{"formula": "AgCoRhF₆", "sg": "P312, trigonal", "xc": "ML-r2SCAN+U", "estimated bandgap [eV]": 2.21}